Surrogate-model predictions

{"compound": "sphalerite (zinc sulfide)", "system": "interstitial F neighboring interstitial K", "method": "ML-hybrid DFT (HSE06)", "remark": "shallow levels aren't counted", "(+/0) defect level above the top of the valence band [eV]": 0.12}
{"compound": "MgO", "space_group": "Fm-3m", "system": "Li on Mg's site next to Zn on Mg's site", "method": "ML-hybrid DFT (HSE06)", "remark": "shallow levels aren't counted", "(0/-) defect level above the top of the valence band [eV]": 1.45}
{"compound": "gallium nitride", "system": "O incorporated on the N sublattice neighboring interstitial Be", "method": "ML-predicted hybrid DFT (HSE06)", "remark": "shallow levels aren't counted", "(3+/+) defect level above the top of the valence band [eV]": 2.56}
{"compound": "monoclinic IGZO", "space_group": "P2/m", "system": "Ag incorporated on the In sublattice neighboring Ta incorporated on the Zn sublattice, ordered alloy", "method": "ML-hybrid DFT (HSE06)", "binding energy for Ag_In^{2-} + Ta_Zn^{2+} ⇌ (Ag_In-Ta_Zn)^{0} (positive means attraction) [eV]": 1.38}
{"compound": "monoclinic hafnium oxide", "space_group": "P2_1/c", "system": "Sn incorporated on the Hf sublattice neighboring interstitial Co", "method": "estimated hybrid DFT (HSE06)", "binding energy for Sn_Hf^{2-} + Co_i^{-} ⇌ (Sn_Hf-Co_i)^{3-} (positive means attraction) [eV]": 0.2}
{"compound": "monoclinic HZO", "space_group": "Pc", "system": "Cd incorporated on the Hf sublattice neighboring N incorporated on the O sublattice, ordered alloy", "method": "ML-hybrid DFT (HSE06)", "binding energy for Cd_Hf^{0} + N_O^{5+} ⇌ (Cd_Hf-N_O)^{5+} (positive means attraction) [eV]": 2.67}
{"compound": "gallium arsenide", "system": "Si incorporated on the Ga sublattice neighboring Y incorporated on the Ga sublattice", "method": "surrogate hybrid DFT (HSE06)", "binding energy for Si_Ga^{+} + Y_Ga^{0} ⇌ (Si_Ga-Y_Ga)^{+} (positive means attraction) [eV]": 0.08}
{"compound": "gallium phosphide", "system": "La incorporated on the Ga sublattice neighboring Nb incorporated on the Ga sublattice", "method": "ML-estimated hybrid DFT (HSE06)", "binding energy for La_Ga^{0} + Nb_Ga^{-} ⇌ (La_Ga-Nb_Ga)^{-} (positive means attraction) [eV]": 0.15}